Estimated by a model fitted to DFT

According to ML-estimated r2SCAN+rVV10, Ta (110) on top of ZrGe (001) has an ideal work of separation (W_sep) of 3.64 J/m2.
According to ML-estimated r2SCAN+rVV10, Fm-3m Rh(100) on Pm-3n V3Ge(110) has an ideal work of separation (W_sep) of 6.4 J/m2.
According to ML-estimated r2SCAN+rVV10, WN (10-10) on top of Ti4O5 (001) has an ideal work of separation (W_sep) of 2.95 J/m2.
According to ML-estimated r2SCAN+rVV10, VFeSb (110) on top of ThCl4 (101) has an ideal work of separation (W_sep) of 0.75 J/m2.
At the ML-estimated r2SCAN+rVV10 level, Mo2N (101) on top of MoN (11-20) shows an ideal work of separation (W_sep) of 4.69 J/m2.
At the ML-estimated r2SCAN+rVV10 level, Ni3Sn4 (100) on top of Pt2B (10-10) shows an ideal work of separation (W_sep) of 2.9 J/m2.
According to ML-estimated r2SCAN+rVV10, NbIr3 (110) on top of Sr2ZnN2 (001) (remark: this method failed a lab check: work of separation) has an ideal work of separation (W_sep) of 2.85 J/m2.
According to ML-estimated r2SCAN+rVV10, LaPb3 (100) on top of Sr2NI (0001) (remark: this method failed a lab check: work of separation) has an ideal work of separation (W_sep) of 0.38 J/m2.